Estimates, from a fitted model

# ML-estimated formation enthalpy [eV atom⁻¹]; ML-estimated shear modulus [gigapascals]; ML-estimated thermal conductivity [W/(m K)]
Ta5Te8 | -0.43 25 2.79
CrHg5O8 | -0.8 17 1.33
Ce-Rh compound CeRh13 (Fm-3c) | -0.13 120 43.8
lithium molybdenum nitride (Li3MoN3) (Cc) | -0.69 38 5.4
TbBrO | -3.3 29 3.14
lithium zinc oxide (Li8ZnO5) | -2.0 62 6.2
Cmcm ZrSn | -0.69 52 14.7
Nb0.99Rh0.01 | -0.04 35 42.7
rhenium zirconium bromide (Re0.06Zr0.94Br3.23) | -1.6 7.6 0.97
ZrFe4Co2 | -0.19 68 19.7
Ca-Co compound CaCo2 | -0.04 36 19.8
lanthanum oxide (La3O4) | -3.7 40 6.1
Li5Sn4 | -0.35 18 19.3
Te5InC12 | 0.46 9 4.00
Si0.82Ge0.18O2.051H0.102 | -2.8 38 3.22
LiBrO2F2 | -1.1 13 1.13